Surrogate-model predictions

When the I4/mmm indium(101)/I41/amd tin(100) interface is calculated with estimated r2SCAN+rVV10, the interface separation energy is 1.04 J/m2.

We ran estimated r2SCAN+rVV10 on the P63/mmc Ti2InN(0001)/Fm-3m potassium sulfide (111) interface (remark: this method failed a lab check: work of separation) and found that its interface separation energy is 0.51 J/m2.

When the Fm-3m sodium chloride (100)/R-3m calcium cyanamide (01-12) interface is calculated with estimated r2SCAN+rVV10, the interface separation energy is 0.32 J/m2.

We ran estimated r2SCAN+rVV10 on the P4/mcc niobium tetratelluride (100)/F-43m boron arsenide (100) interface (remark: this method failed a lab check: work of separation) and found that its interface separation energy is 0.81 J/m2.

When the Im-3m chromium(110)/R-3m boron(11-20) interface is calculated with estimated r2SCAN+rVV10 (remark: this method failed a lab check: work of separation), the interface separation energy is 3.81 J/m2.

When the germanium dioxide (101) (rutile structure)/aluminum(111) interface is calculated with estimated r2SCAN+rVV10 (remark: this method failed a lab check: a work of adhesion's change between two substrates), the work of interfacial separation per unit area is 2.35 J/m2.

We ran estimated r2SCAN+rVV10 on Pm-3m HoRh(110) on Pa-3 PdSb2(110) and found that its interface separation energy is 2.46 J/m2.

When the Pa-3 palladium diantimonide (111)/Pm-3m LaZn(111) interface is calculated with estimated r2SCAN+rVV10, the interface separation energy is 2.95 J/m2.

We ran estimated r2SCAN+rVV10 on I4/mmm In(101) on Pa-3 PdSb2(111) and found that its interface separation energy is 2.09 J/m2.

When the R-3m Ti5Al2C3(0001)/Pm-3m thorium monotelluride (110) interface is calculated with estimated r2SCAN+rVV10, the interface separation energy is 2.6 J/m2.

When P4/nmm InBi(001) on P42/ncm AuI(001) is calculated with estimated r2SCAN+rVV10 (remark: this method failed a lab check: work of separation), the interface separation energy is 0.21 J/m2.

We ran estimated r2SCAN+rVV10 on the Pm-3m polonium(100)/I4/mcm pentatungsten trisilicide (100) interface and found that its interface separation energy is 1.44 J/m2.

When Ca(111) on Mo2N(101) (anti-anatase structure) is calculated with estimated r2SCAN+rVV10 (remark: this method has passed no lab check, and failed one on pairs that react), the work of interfacial separation per unit area is 2.83 J/m2.

We ran estimated r2SCAN+rVV10 on the P21/m niobium triselenide (10-1)/Im-3m molybdenum(110) interface and found that its interface separation energy is 1.84 J/m2.

When the Cmcm vanadium monoboride (010)/P21/m Ir4Si5(001) interface is calculated with estimated r2SCAN+rVV10, the interface separation energy is 4.83 J/m2.

We ran estimated r2SCAN+rVV10 on the I4/mmm indium(001)/P63/mcm Zr5Si3(10-10) interface and found that its interface separation energy is 2.7 J/m2.

When the P21/m Bi2In4S9(100)/P4/nmm thorium oxysulfide (001) interface is calculated with estimated r2SCAN+rVV10, the interface separation energy is 0.49 J/m2.

We ran estimated r2SCAN+rVV10 on the scandium disilicate (110) (thortveitite type)/CuPd(110) interface (remark: this method failed a lab check: a work of adhesion's change between two substrates) and found that its work of interfacial separation per unit area is 0.96 J/m2.

We ran estimated r2SCAN+rVV10 on the F-43m copper(I) iodide (100)/Pm-3m scandium fluoride (110) interface and found that its interface separation energy is 0.42 J/m2.

When P-6m2 TaN(11-20) on Fm-3m TbN(100) is calculated with estimated r2SCAN+rVV10 (remark: this method failed a lab check: work of separation), the interface separation energy is 2.79 J/m2.

We ran estimated r2SCAN+rVV10 on the Fm-3m platinum(111)/F-43m aluminum antimonide (111)B interface (remark: this method failed a lab check: work of separation) and found that its interface separation energy is 3.45 J/m2.

We ran estimated r2SCAN+rVV10 on the Fm-3m lead selenide (100)/Pnnm tetraindium triselenide (010) interface and found that its interface separation energy is 0.21 J/m2.

We ran estimated r2SCAN+rVV10 on P21/c Ba3P14(010) on F-43m ScAuSn(100) and found that its interface separation energy is 1.02 J/m2.

We ran estimated r2SCAN+rVV10 on the P42/nmc zirconia(001)/Cmmm cadmium uranate (010) interface and found that its interface separation energy is 1.48 J/m2.

When the Cmcm barium zinc oxysulfide (010)/C2/m scandium disilicate (110) interface is calculated with estimated r2SCAN+rVV10, the interface separation energy is 0.58 J/m2.

We ran estimated r2SCAN+rVV10 on the P63/mmc rhenium(10-11)/P63/mmc tungsten diselenide (0001) interface (remark: this method failed a lab check: work of separation) and found that its interface separation energy is 1.2 J/m2.

We ran estimated r2SCAN+rVV10 on the I4/mmm lanthanum oxytelluride (101)/P-3m1 lanthanum oxide (0001) interface and found that its interface separation energy is 0.74 J/m2.

When the Pnma nickel monosilicide (111)/C2/m Ga4GeO8(001) interface is calculated with estimated r2SCAN+rVV10 (remark: this method failed a lab check: work of separation), the interface separation energy is 2.18 J/m2.

When the Pm-3n Nb3Pt(100)/Pm-3m YAg(110) interface is calculated with estimated r2SCAN+rVV10, the interface separation energy is 3.47 J/m2.

We ran estimated r2SCAN+rVV10 on the Fm-3m triiron aluminide (100)/Pm-3m YPt3(100) interface and found that its interface separation energy is 5.36 J/m2.

We ran estimated r2SCAN+rVV10 on the ditungsten boride (101) (CuAl2 type)/tin(100) interface (remark: this method has passed no lab check, and failed one on pairs that react) and found that its work of interfacial separation per unit area is 2.92 J/m2.

When the I4/mcm pentaniobium trisilicide (100)/P63/mmc cobalt(10-10) interface is calculated with estimated r2SCAN+rVV10, the interface separation energy is 3.92 J/m2.